Formula  Space group  Case  Theory  Remark  Result
Sc$_4$Zn$_3$CuPd$_{15}$Rh$_5$  P-6m2  -  ML-DFT-r2SCAN  -  bulk modulus B$_0$ 172 GPa
Sr$_7$Hf(BO$_3$)$_6$  R-3  Pm$_{Hf}$  ML-r2SCAN with HSE06 band edges  further charges may be stable; 4f levels left out  (0/1-) charge transition level above the VBM 1.38 eV
Fm-3m ScB12(111) on F-43m ZnTe(110), fit 2  -  -  ML-r2SCAN+rVV10 with HSE06 band edges  this method failed a lab check  n-type Schottky barrier height 0.91 eV
BaNi(CO$_3$)F$_2$  P2$_1$/c  V$_{C}^{×}$, μ_C at the C-rich limit  ML-DFT-r2SCAN  -  formation enthalpy 7.37 eV
amorphous Ge-S-Ga (33 at.% S and 31 at.% Ga, balance Ge)  -  -  ML-DFT-r2SCAN  a learned potential made the glass  zero-frequency dielectric constant 16.6
LuMg(110) [Pm-3m] contact on ZnP$_2$(001) [P4$_3$2$_1$2]  -  -  ML-r2SCAN+rVV10 with HSE06 band edges  this method failed a lab check  n-type Schottky barrier height 0.65 eV
MnPt(110) [P4/mmm] contact on GaS(0001) [P6$_3$/mmc]  -  -  ML-r2SCAN+rVV10 with HSE06 band edges  this method failed a lab check  n-type Schottky barrier height 0.47 eV
amorphous Ca65Si20Y15  -  -  ML-DFT-r2SCAN  a learned potential made the glass  per-atom formation energy -0.14 eV atom⁻¹
PdBi$_2$/ML BiOBr contact  -  -  ML-r2SCAN+rVV10  -  unrelaxed separation energy per unit area 0.28 J m⁻²
BaZnO$_2$  Pnma  -  ML-DFT-r2SCAN  -  average LTC at 300 K excluding isotope scattering, from r2SCAN Boltzmann transport calculations 3.7 W m⁻¹ K⁻¹
amorphous As-Si-Te-Se (36 at.% Si, 15 at.% Te and 11 at.% Se, balance As)  -  -  ML-r2SCAN+D3  a learned potential made the glass  ΔE$_{form}$ -0.04 eV atom⁻¹
NaCoGaF$_6$  P-31c  -  ML-r2SCAN+U  -  predicted band gap 4.15 eV
Ag host with Ba solute at T = 500 K  -  -  ML-DFT-r2SCAN  -  free energy of grain boundary segregation -1.41 eV
Pd host with H solute at T = 700 K  -  -  ML-DFT-r2SCAN  -  free energy of grain boundary segregation -0.11 eV
amorphous Te-Si-Se (37 at.% Si and 21 at.% Se, balance Te)  -  -  ML-r2SCAN+rVV10  a learned potential made the glass  mass density ρ$_m$ 3.93 g/cm^3
Pa$_4$Ta$_5$Si$_3$  Pba2  -  ML-DFT-r2SCAN  -  bulk resistivity at room temperature 160 μΩ-cm
K$_2$Rb$_6$Na$_3$LiO$_6$  Ibam  -  ML-r2SCAN, averaged at 300 K, over all directions  -  avg. m$_h$* 7.1 m₀
Ge$_2$Nb$_9$S$_6$  P-62m  (21-30) face  ML-DFT-PBEsol  -  surface energy γ 1.21 J m⁻²
BaGeTaO5  C2/c  -  ML-r2SCAN+U  -  modulus of rigidity 46.6 GPa
GdB$_6$/Si(110) stack  -  -  ML-r2SCAN with HSE06 band edges  this method failed a lab check; 4f levels left out  n-type Schottky barrier height 0.41 eV
PdPtP  Pnma  (101) face  ML-DFT-r2SCAN  -  ΔE$_{ads}$(OOH) at the r²SCAN level 3.50 eV
Ta3Ge  P42/n  -  ML-r2SCAN+rVV10  -  predicted band gap 0.00 eV
Ta$_5$MoN$_6$  C2/m  Ta–Mo antisite pair, charge: 0  ML-DFT-r2SCAN  -  energy required to interchange two atoms on nearby lattice sites -0.13 eV
Na$_2$NpGeO$_6$  F-43m  -  ML-r2SCAN+U  -  hole mass 16.6 m₀
AlGaSb (62.5% Al)/In$_{0.625}$Ga$_{0.375}$As$_{0.375}$P$_{0.625}$ interface, coherently strained to (001)-oriented InP  -  -  ML-HSE06 with spin–orbit coupling  this method failed a lab check  conduction band offset (In$_{0.625}$Ga$_{0.375}$As$_{0.375}$P$_{0.625}$ relative to Al$_{0.625}$Ga$_{0.375}$Sb) -0.65 eV
Sr$_2$ZnO$_3$  Pnma  H$_{i}$, at the defect's most favorable μ limit  ML-r2SCAN with HSE06 band edges  further charges may be stable  formation energy (E$_F$ = E$_g$/2) 0.71 eV
Na$_{20}$Cu$_5$Ag$_3$P$_{10}$Au$_2$  C2/m  (010) face  an ML model of the study of adsorption in HSE06+D4 (starting from r2SCAN+rVV10's structures)  -  HSE06-D4 E$_{ad}$ of S -1.30 eV
TlInS$_2$  P6$_3$/mmc  (10-14) face  ML-RPBE  -  O adsorption energy (RPBE) 1.85 eV
Cs$_3$(B$_{12}$H$_{12}$)Cl  R-3m  -  ML-DFT-r2SCAN  -  static dielectric constant ε$_0$ 5.45
FeTb2FrO5  Immm, #71  -  ML-r2SCAN+U  without LO-TO splitting  maximum zone-center phonon frequency (no LO-TO splitting) 704 cm^-1
Ba2PtH4  Pnma  (001) surface, from the bulk band edges  ML-DFT-r2SCAN  -  ionization potential 2.97 eV
SrPbSe$_2$  P4/mmm  -  ML-r2SCAN+rVV10 and HSE06  -  ε$_∞$ 9.5